Throughout this document, values are a machine-learned model's estimates of what the named functional would produce, not calculations or measurements. Some random noise has been added.

In estimated DFT-HSE06, the association energy (positive if bound) for neutral defects associated with interstitial N next to interstitial Ni in zinc-blende ZnS (F-43m) is 3.5 eV.
Result for a hafnium substitutional on indium next to an antimony substitutional on indium in CuAu-I ordered In₀.₅Ga₀.₅As (P4̄m2, no. 115, an ordered alloy), estimated DFT-HSE06 level, association energy (positive = bound) for neutral defects: 0.0 eV.
For the binding energy for neutral pair from neutral constituents (positive = bound) for a ruthenium–bismuth defect pair (Ru<sub>i</sub>–Bi<sub>Cu</sub>) in cuprite Cu<sub>2</sub>O, the estimated DFT-HSE06 value is 1.73 eV.
System: a vacancy on the gallium sublattice next to interstitial niobium in zinc-blende GaSb (No. 216); functional: estimated DFT-HSE06; binding energy (energy released on pairing) for neutral defects: 2.04 eV.
Within the estimated DFT-HSE06 approximation, the pair binding energy (neutral defects, positive means attraction) for Mg on Si's site next to Sb on C's site in 4H-SiC (P63mc) takes the value about 2.8 eV.
Estimated DFT-HSE06 complex binding energy for neutral pair from neutral constituents (positive = bound) for the Cl-Ti pair (Cl_i–Ti_i) in 2H-S2W (P63/mmc, No. 194): 2.1 eV.
For the binding energy (positive if bound) for neutral defects for a nitrogen interstitial adjacent to a platinum interstitial in wurtzite BeO, the estimated DFT-HSE06 value is about 7.0 eV.
